ML-r2SCAN+rVV10 with HSE06 band edges gives BaNiO₃(101̄0) [P6₃/mmc] with a TiN(100) [Fm3̄m] overlayer (remark: this method failed a lab check) an Ec − EF at the interface of 0.51 eV.

ML-r2SCAN+rVV10 with HSE06 band edges predicts that Al₂O₃(0001) [R3̄c] with a Nb₅B₆(010) [Cmmm] overlayer (remark: this method failed a lab check) has an Ec − EF at the interface of 3.48 eV.

ML-r2SCAN+rVV10 with HSE06 band edges predicts that MgAl₂O₄(111) [Fd3̄m] with a Nb₅Si₃(100) [I4/mcm] overlayer (remark: this method failed a lab check) has an Ec − EF at the interface of 2.33 eV.

ML-r2SCAN+rVV10 with HSE06 band edges gives AgI(110) [F4̄3m] with a Ti₂Se(110) [Pnnm] overlayer (remark: this method failed a lab check) an Ec − EF at the interface of 0.51 eV.

ML-r2SCAN+rVV10 with HSE06 band edges gives KOH(001) [P4/nmm] with a NiAl(110) [Pm3̄m] overlayer (remark: this method failed a lab check) an Ec − EF at the interface of 4.19 eV.

ML-r2SCAN+rVV10 with HSE06 band edges predicts that BaAl₂O₄(0001) [P6₃22] with a Re(101̄0) [P6₃/mmc] overlayer (remark: this method failed a lab check) has an Ec − EF at the interface of 1.52 eV.

ML-r2SCAN+rVV10 with HSE06 band edges gives MgMoN₂(101̄2) [P6₃/mmc] with a CuAl₂(110) [I4/mcm] overlayer (remark: this method failed a lab check) an Ec − EF at the interface of 1.05 eV.

ML-r2SCAN+rVV10 with HSE06 band edges predicts that Fm-3m LaMg3(111) on P63/mmc WS2(0001), fit 2 (remark: this method failed a lab check) has an Ec − EF at the interface of 0.43 eV.

ML-r2SCAN+rVV10 with HSE06 band edges predicts that MgTe(112̄0) [P6₃mc] with an YZn(110) [Pm3̄m] overlayer (remark: this method failed a lab check) has an Ec − EF at the interface of 0.97 eV.

ML-r2SCAN+rVV10 with HSE06 band edges predicts that CaF₂(111) [Fm3̄m] with a FeRh(110) [Pm3̄m] overlayer (remark: this method failed a lab check) has an Ec − EF at the interface of 3.48 eV.

ML-r2SCAN+rVV10 with HSE06 band edges predicts that Ba₂ZrO₄(001) [I4/mmm] with a LaRu₂(100) [Fd3̄m] overlayer (remark: this method failed a lab check) has an Ec − EF at the interface of 0.67 eV.

ML-r2SCAN+rVV10 with HSE06 band edges predicts that Fd-3m ZrW2(111) on Pmc21 AlGaN2(100) [wurtzite (11-20)], fit 2 (remark: this method failed a lab check) has an Ec − EF at the interface of 1.62 eV.

ML-r2SCAN+rVV10 with HSE06 band edges gives Sb₂Se₃(100) [Pnma] with an Au(111) [Fm3̄m] overlayer (remark: this method failed a lab check) an Ec − EF at the interface of 0.43 eV.

ML-r2SCAN+rVV10 with HSE06 band edges gives NaHF₂(011̄2) [R3̄m] with a MgCu₂(110) [Fd3̄m] overlayer (remark: this method failed a lab check) an Ec − EF at the interface of 1.72 eV.

ML-r2SCAN+rVV10 with HSE06 band edges gives Nd₂S₃(101) [Pnma] with a Ti₃AlN(100) [Pm3̄m] overlayer, fit 2 (remark: this method failed a lab check; 4f levels left out) an Ec − EF at the interface of -0.21 eV.

ML-r2SCAN+rVV10 with HSE06 band edges gives Cu₂ZnSiS₄(010) [Pmn2₁] with an Ag(110) [Fm3̄m] overlayer (remark: this method failed a lab check) an Ec − EF at the interface of 1.23 eV.